# Properties predicted by machine learning for possibly hypothetical materials

MnRuIr$_2$ (P4/mmm) was studied in ML-r2SCAN meta-GGA, where its ω$_p$ equals 5.74 eV.
Within ML-r2SCAN meta-GGA, melt-quenched amorphous PbO-SiO$_2$ (molar ratio 66:34) (remark: a learned potential made the glass) is found to have a total dielectric constant (electronic + ionic) of 15.6.